At the ML-r²SCAN and r²SCAN+rVV10 level, orthorhombic Al₂BiSe₄ [Ccce] shows an electronic dielectric constant of 6.96.

At the ML-r²SCAN with HSE06 band edges level, As_Sb in monoclinic Ir₃Ta₂MgSb₃ [Cc] (optimal growth conditions for forming the defect) (remark: further charges may be stable) shows a defect formation enthalpy with the Fermi energy at midgap of 0.34 eV.

At the ML-r²SCAN on a learned potential's paths level, v_O migration in monoclinic VGaO₄ [C2/m] (ion charge: -2, path: the easiest) shows a diffusion energy barrier of 0.60 eV.

According to ML-DFT (r2SCAN), crystalline W₃AlN₄ on a-HfO₂ (remark: a learned potential made the glass) has a rigid work of separation of 2.11 J/m^2.

At the ML-DFT (r2SCAN) level, V_Al⁰ in tetragonal Al₂Ni₃Mg₂ [I4/mmm] (aluminum chemical potential at its upper limit) shows a formation energy of 2.24 eV.

According to ML-DFT (r2SCAN), orthorhombic NiNa₂Se₂ [Ibam] has an effective mass of holes of 1.77 m₀.

At the ML-DFT (r2SCAN) level, monoclinic MnTeS₂ [Cm] shows an estimated band gap of 0.00 eV.

At the ML-r²SCAN on a learned potential's paths level, V_O migration in orthorhombic Ir₃OsO₈ [Immm] (path: the easiest) shows a diffusion energy barrier of 3.14 eV.